Surrogate-model predictions

Crystal & Functional & Remark & Work of separation [J/m²] \\
\hline
R-3m PdCoO2(0001) on Pnma Cd2GeAs4(100) & ML-predicted r2SCAN+rVV10 & this method failed a lab check: work of separation & 3.04 \\
CuPd(110)/V-terminated A15-type V₃Si(001) stack & ML-predicted r2SCAN+rVV10 & this method has passed no lab check, and failed one on pairs that react & 3.87 \\
I41md TaAs(001) on R3c LiTaO3(11-20) & ML-predicted r2SCAN+rVV10 & this method failed a lab check: work of separation & 2.32 \\
Cd(101̄1)/Ag₂ZnSnS₄(001) interface & ML-predicted r2SCAN+rVV10 & this method failed a lab check: work of separation & 0.93 \\
LuMg(100)/Sn₂S₃(001) interface & ML-predicted r2SCAN+rVV10 & this method failed a lab check: work of separation & 4.52 \\
ScNi₂(111)/Sn(110) interface & ML-predicted r2SCAN+rVV10 & - & 2.73 \\
I4/mmm MoSi2(101) on P63/mmc Re(10-10) & ML-predicted r2SCAN+rVV10 & - & 4.48 \\
LiCoO₂(101̄4)/Cu₂ZnSnS₄(001) interface & ML-predicted r2SCAN+rVV10 & - & 0.9 \\
Pm-3m YbPd(110) on I4/mmm WSi2(101) & ML-predicted r2SCAN+rVV10 & - & 2.7 \\
NiAl(110) on CeO2(111) (fluorite structure) & ML-predicted r2SCAN+rVV10 & this method failed a lab check: a work of adhesion's change between two substrates & 1.56 \\
Cmcm ZrSi2(010) on Pbcn FeAl3Si2(001) & ML-predicted r2SCAN+rVV10 & - & 3.04 \\
MgAu(111)/Ti₂AlN(0001) interface & ML-predicted r2SCAN+rVV10 & - & 3.24 \\
YGe₃(001)/BaB₂O₄(112̄0) interface & ML-predicted r2SCAN+rVV10 & this method failed a lab check: work of separation & 0.94 \\
Im-3m Nb(100) on Pna21 MgGeN2(100) & ML-predicted r2SCAN+rVV10 & this method failed a lab check: work of separation & 2.9 \\
Ba(110)/wolframite-type InTaO₄(1̄11) stack & ML-predicted r2SCAN+rVV10 & this method failed a lab check: a work of adhesion's change between two substrates & 2.38 \\
Fd-3m Fe3O4(100) on Fm-3m Na2Se(111) & ML-predicted r2SCAN+rVV10 & this method failed a lab check: work of separation & 0.84 \\
FePt(001)/LiAlSi(100) interface & ML-predicted r2SCAN+rVV10 & this method failed a lab check: work of separation & 4.01 \\
Co₂FeAl(111)/AlGaN₂(010) [wurtzite (10-10)] interface & ML-predicted r2SCAN+rVV10 & this method failed a lab check: work of separation & 2.3 \\
YScO₃(001)/LaOF(100) interface & ML-predicted r2SCAN+rVV10 & - & 1.57 \\
LaAsTe(100)/PbS(100) interface & ML-predicted r2SCAN+rVV10 & - & 0.92 \\
Pm-3m K3OI(100) on P2/c MgWO4(110) & ML-predicted r2SCAN+rVV10 & - & 1.18 \\
ScPt₃(100)/NaYS₂(0001) interface & ML-predicted r2SCAN+rVV10 & this method failed a lab check: work of separation & 0.54 \\
NiSi(001)/CaF₂(111) interface & ML-predicted r2SCAN+rVV10 & this method failed a lab check: work of separation & 0.61 \\
ZnSnSb₂(101)/hexagonal MoTe₂(0001) interface & ML-predicted r2SCAN+rVV10 & - & 0.23 \\